Output of a DFT surrogate for materials that may not exist (not simulated directly)

We ran ML-DFT (r2SCAN) on Ir on InGaP2(110) and found that its interface energy is 0.51 J/m².